# Approximate values from a learned model for materials that may not exist

formula & method & remark & electron barrier from the first layer into the second layer [eV] \\
\hline
Hg0.125Zn0.875S0.125Se0.875/AlSb0.0625As0.9375 heterostructure, (001) orientation, at the in-plane lattice constant of In0.375Ga0.625As & ML-HSE06 with spin–orbit coupling & this method failed a lab check & 0.41 \\
Ga0.5625In0.4375Sb/In0.125Ga0.875As0.125Sb0.875 heterostructure, (001) orientation, at the in-plane lattice constant of In0.25Ga0.75Sb & ML-HSE06 with spin–orbit coupling & this method failed a lab check & -0.13 \\